Machine-learning estimates, not calculations

Compound, Functional, Remark, Ideal work of separation (W_sep) [J/m²]
Fd-3m LaMg2(111) on a P-3m1 HfS2(0001) substrate, ML-predicted r²SCAN+rVV10, this method failed a lab check: work of separation, 1.61